Machine-learning estimates, not calculations

## P6_3mc AlN (0001)B/R-3c Al2O3 (0001)
ML-predicted r²SCAN+rVV10 results
ideal work of separation: 2.47 J m⁻²

## P6_3/mmc BN (0001)/Pnma Ca2Si (100)
ML-predicted r²SCAN+rVV10 results
ideal work of separation: 0.33 J m⁻²

## Pm-3m NbRh3(100) on I41/amd Mo2N(001)
ML-predicted r²SCAN+rVV10 results
ideal work of separation: 4.1 J m⁻²

## I4/m Ba2CaWO6 (101)/R-3 CaPdF6 (01-12)
ML-predicted r²SCAN+rVV10 results
ideal work of separation: 1.06 J m⁻²

## Fm-3m ThGe(100) on P63/mmc MgMoN2(10-12)
ML-predicted r²SCAN+rVV10 results
remark: this method failed a lab check: work of separation
ideal work of separation: 2.4 J m⁻²

## Ce(111) on MgB-ended MgB2(10−14) (aluminium diboride structure)
ML-predicted r²SCAN+rVV10 results
remark: this method has passed no lab check, and failed one on pairs that react
ideal work of separation: 2.92 J m⁻²

## I4/mmm ZrAl3 (101)/Pm-3m RuAl (110)
ML-predicted r²SCAN+rVV10 results
ideal work of separation: 3.84 J m⁻²

## Cmm2 V2MoO8(010) on Ima2 Ba2In2O5(100)
ML-predicted r²SCAN+rVV10 results
ideal work of separation: 2.1 J m⁻²

## Fm-3m CoSi2(110) on Pnma GaO2H(100)
ML-predicted r²SCAN+rVV10 results
remark: this method failed a lab check: work of separation
ideal work of separation: 0.7 J m⁻²

## C2/m Ni3Sn4 (001)/P4_2/mnm IrO2 (110)
ML-predicted r²SCAN+rVV10 results
ideal work of separation: 2.31 J m⁻²

## Fm-3m Au(100) on Cmcm Pd3S(001)
ML-predicted r²SCAN+rVV10 results
ideal work of separation: 2.33 J m⁻²

## P6_3/mmc Ti2GaC (0001)/P6_3/mcm Hf5Al3N (10-10)
ML-predicted r²SCAN+rVV10 results
ideal work of separation: 3.88 J m⁻²

## I4/m Ta4N5 (001)/Fm-3m TiN (100)
ML-predicted r²SCAN+rVV10 results
ideal work of separation: 2.12 J m⁻²

## C2/m Sr2Ru3O10 (100)/P4_2/mnm TaO2 (101)
ML-predicted r²SCAN+rVV10 results
ideal work of separation: 3.31 J m⁻²

## Pm-3m NdCd (110)/Fd-3m SrPd2 (100)
ML-predicted r²SCAN+rVV10 results
ideal work of separation: 2.35 J m⁻²

## Fm-3m Rh (100)/Fd-3m YPt2 (100)
ML-predicted r²SCAN+rVV10 results
ideal work of separation: 4.3 J m⁻²

## P6_3/mmc PdTe (10-10)/P6_3/mmc GaSe (0001)
ML-predicted r²SCAN+rVV10 results
remark: this method failed a lab check: work of separation
ideal work of separation: 0.26 J m⁻²

## Fm-3m PtIn2 (110)/P-3m1 SnS2 (0001)
ML-predicted r²SCAN+rVV10 results
remark: this method failed a lab check: work of separation
ideal work of separation: 0.63 J m⁻²

## Pmn21 Cu2MgSiS4(010) on R-3m Sb2Te3(0001)
ML-predicted r²SCAN+rVV10 results
ideal work of separation: 0.28 J m⁻²

## R-3m NaErS2 (0001)/P4/nmm AgLaOS (001)
ML-predicted r²SCAN+rVV10 results
ideal work of separation: 1.16 J m⁻²

## Fm-3m Mg2Sn (110)/Fm-3m BaTe (100)
ML-predicted r²SCAN+rVV10 results
ideal work of separation: 0.45 J m⁻²

## I4/mmm Ba4As2O (001)/C2/c BiVO4 (010)
ML-predicted r²SCAN+rVV10 results
ideal work of separation: 1.05 J m⁻²

## P6_3/mmc Ti2AlN (0001)/Pnma SrCO3 (101)
ML-predicted r²SCAN+rVV10 results
remark: this method failed a lab check: work of separation
ideal work of separation: 1.13 J m⁻²

## Pm-3m HoRh (110)/Fm-3m BaSe (100)
ML-predicted r²SCAN+rVV10 results
remark: this method failed a lab check: work of separation
ideal work of separation: 0.91 J m⁻²

## LiF (001)–Pt (111) interface
ML-predicted r²SCAN+rVV10 results
remark: this method failed a lab check: a work of adhesion's change between two substrates
ideal work of separation: 0.51 J m⁻²

## 4H SiC (0001)B/Fm-3m Cs2GeF6 (111)
ML-predicted r²SCAN+rVV10 results
ideal work of separation: 0.78 J m⁻²

## Fm-3m Al (110)/Pnma SrZrO3 (001)
ML-predicted r²SCAN+rVV10 results
remark: this method failed a lab check: work of separation
ideal work of separation: 1.72 J m⁻²

## Pm-3m TmAu (111)/P6_3/mmc V2GaC (0001)
ML-predicted r²SCAN+rVV10 results
ideal work of separation: 3.14 J m⁻²

## P6_3/mmc Zn (0001)/Pmc2_1 InGaN2 (010) [wurtzite (10-10)]
ML-predicted r²SCAN+rVV10 results
remark: this method failed a lab check: work of separation
ideal work of separation: 1.71 J m⁻²

## Fm-3m PrH2 (111)/P6_3/mmc RhTe (10-10)
ML-predicted r²SCAN+rVV10 results
ideal work of separation: 1.49 J m⁻²

## P6_3/mcm Ta5N6 (0001)/P6_3mc BeO (10-10)
ML-predicted r²SCAN+rVV10 results
remark: this method failed a lab check: work of separation
ideal work of separation: 2.03 J m⁻²

## Im-3m Mo (110)/P2_1/c Sr2B2O5 (101)
ML-predicted r²SCAN+rVV10 results
remark: this method failed a lab check: work of separation
ideal work of separation: 0.43 J m⁻²